According to ML-HSE06, SnRu2Se11 (P3121) has an electronic contribution to the dielectric constant of 11.